Neural-network predictions for known or invented materials (not calculations).

With ML-r2SCAN+rVV10 with HSE06 band edges, we obtain for N on O's site in Ba3Sb2O [Pbam] (remark: further charges may be stable) a transition level above valence band (0/-1) of 0.40 eV. With ML-DFT-r2SCAN, we obtain for BaPd6O12 [C2/m] a phonon-limited resistivity at 300 K of 96 μΩ cm. Calculations on SrRa2F6 [C2/m] with ML-r2SCAN and r2SCAN+rVV10 yield a static permittivity of 8.8. With ML-DFT-r2SCAN, we obtain for Cs6CuTe2PtS18 [C2/c] an electronic permittivity of 4.99. Calculations on KLiAs2W4O18 [P212121] with ML-DFT-r2SCAN yield a shear modulus of 41.8 GPa. With ML-r2SCAN with HSE06 band edges, we obtain for a V2AlC/α-Ga2O3(0001) stack (remark: this method failed a lab check) an electron barrier of 0.02 eV. With ML-DFT-r2SCAN, we obtain for Na5OsN7 [P1] an energy of formation of -0.15 eV/atom. Calculations on monolayer BiOCl supported on Tl(10-10) with ML-r2SCAN+rVV10 yield a unrelaxed work of separation of 0.30 J/m². With ML-DFT-r2SCAN, we obtain for ScRu3 [Pm-3m] (remark: without LO-TO splitting) a top optical phonon of 237 cm-1. Calculations on RbTlY2S4 [P-1] with ML-r2SCAN+rVV10 yield a hole mass of 0.72 m_e. Calculations on Si31.6La2.9Zr1.4O51.2N12.8 glass with ML-r2SCAN+rVV10 (remark: a learned potential made the glass) yield a Young's modulus of 94 GPa. Calculations on N on Se's site in Mg2P2Se6 [R-3] with ML-DFT-HSE06 (remark: further charges may be stable) yield a transition level above valence band (0/-1) of 0.47 eV. With ML-r2SCAN with HSE06 band edges, we obtain for a tantalum substitutional on molybdenum (Ta_Mo) in α-Bi2Mo3O12 (remark: further charges may be stable) a transition level above valence band (0/-1) of 0.71 eV. Calculations on Fe6Ca(10-1) [P21/m] with ML-DFT-r2SCAN yield a surface energy of 1.56 J/m2. With ML-DFT-HSE06, we obtain for Nb9O21(AsO4) [I-4] a predicted band gap of 3.74 eV. With ML-r2SCAN with hybrid band edges, we obtain for a-Ta0.6Pr0.4O2.1/InAs (remark: a learned potential made the glass; this method failed a lab check; 4f levels left out) an electron barrier of 3.07 eV. Calculations on a gallium substitutional on zinc (Ga_Zn) in Zn2MoO4(TeO3) [P21] with ML-r2SCAN with HSE06 band edges (remark: further charges may be stable) yield a transition level above valence band (+1/0) of 3.73 eV. With ML-DFT-r2SCAN, we obtain for amorphous SiO2/HfO2 with a mixed-oxide dipole layer (50% Ca, 50% Gd) (remark: a learned potential made the glass; this method failed a lab check; the HfO2 is largely crystalline) a threshold shift of -0.694 V. With ML-DFT-r2SCAN, we obtain for a neutral vacancy on the iron sublattice (V_Fe) in Fe11Si5 [Pm-3m] (Fe-rich) a defect formation energy of 0.32 eV. Calculations on Mg5Ge2O8(CO3) [P21/c] with ML-DFT-r2SCAN yield a hole mass of 11.8 m_e. With an ML model of the study of a defect (r2SCAN+rVV10, against HSE06's band edges, with one trapped carrier's self-interaction removed), we obtain for a lithium substitutional on zinc (Li_Zn) in ordered Mg0.8Zn0.2Se [R3m] (remark: further charges may be stable) a defect's formation energy in mid-gap, under the growth that favours it of 0.14 eV. With ML-DFT-r2SCAN, we obtain for Y2La3Ag2 [C2/m] an energy of formation of -0.13 eV/atom. With ML-DFT-r2SCAN, we obtain for Nb6Bi3PtIn2(102) [P42/mmc] a work function of 4.09 eV. Calculations on AgMg2GaSe4 [I-42m] with ML-DFT-HSE06 yield an electronic permittivity of 5.32.